Machine-learning estimates for real and hypothetical materials (not first-principles results):

compound & space group & functional & spectral reflectance R(λ) at 450 nm [%] \\
\hline
HoIrSi$_{4}$ & No. 55 & ML-r²SCAN & 49 \\
La$_{3}$Pd$_{3}$Al & No. 63 & ML-r²SCAN & 43 \\
La$_{2}$Pd$_{3}$GaSi$_{4}$ & No. 115 & ML-r²SCAN & 49 \\
Lu$_{3}$GaN & No. 221 & ML-r²SCAN & 53 \\